Calculated results with some random noise added

Mg on Hf's site next to interstitial H in monoclinic HfO2 was studied in approximate HSE06, where its -1/-3 thermodynamic level below the CBM equals 0.75 eV.
Be on Si's site next to Sc on Si's site in 4H-SiC (P63mc) was studied in approximate HSE06 (remark: Be_Si–Sc_Si can rearrange into a lower defect), where its ε(0/-1) measured down from the conduction band edge equals 2.9 eV.
Within approximate HSE06, the Ga_Al substitutional defect and one C atom in place of a host N atom on neighbouring sites in wurtzite AlN (P63mc) (remark: C_N–Ga_Al(+5) may not be converged) is found to have a depth of the +5/+1 level below the CBM of 5.12 eV.
Al at a Si site next to Y substituting for Hf in hafnon, HfSiO4 was studied in approximate HSE06, where its -1/-2 transition level relative to the CBM (downward) equals 6.25 eV.